Output of a DFT surrogate for materials that may not exist (not calculations)

compound	space group	method	average sound velocity [km/s]
GdOIn	P-62m	ML-r2SCAN	2.39
Ca3Pd6Al2	Im-3m	ML-r2SCAN	2.79
Au₃Ta₅	P4/mmm	ML-r2SCAN	2.00
Ir₂RhLa₄	C2/m	ML-r2SCAN	1.67